Estimates from a network trained on simulations for real and hypothetical materials.

[ML-DFT (r2SCAN)] NbPt2 on O-terminated diamond(111): interfacial energy γ = -2.85 J/m^2
[ML-DFT (r2SCAN)] Y2C in contact with GaN(000-1): interfacial energy γ = -1.21 J/m^2
[ML-DFT (r2SCAN)] CoIn2 in contact with GaN(000-1): interfacial energy γ = 1.28 J/m^2
[ML-DFT (r2SCAN)] VPt2 on InAlP2(110): interfacial energy γ = 0.52 J/m^2
[ML-DFT (r2SCAN)] TiGa3 in contact with SiGe(100): interfacial energy γ = 1.08 J/m^2
[ML-DFT (r2SCAN)] AuSn in contact with InAs(110): interfacial energy γ = 0.55 J/m^2
[ML-DFT (r2SCAN)] TiC in contact with 4H-SiC(0001): interfacial energy γ = 1.15 J/m^2
[ML-DFT (r2SCAN)] TiPdGe in contact with β-Ga2O3(010): interfacial energy γ = -0.02 J/m^2